Approximate values from a learned model for known or invented materials (not first-principles results)

* CaSc2Te4 [Pnma], Zr on Sc's site: ML-r²SCAN+rVV10 with HSE06 band edges (remark: further charges may be stable) (0/+) thermodynamic transition level above the valence band edge 0.84 eV
* cubic BP(110)/hexagonal ZnS(0001)A [4H polytype]: ML-r²SCAN+rVV10 (remark: this method failed a lab check) work of separation per unit area 1.36 J m⁻²
* RuAl(110) in contact with MgWO4(−111) (wolframite type): ML-r²SCAN+rVV10 with HSE06 band edges electron barrier height 0.91 eV
* Zr (zirconium) [P6_3/mmc], dilute-limit Mn incorporation: ML-r2SCAN heat of solution with respect to the pure elemental solute 0.36 eV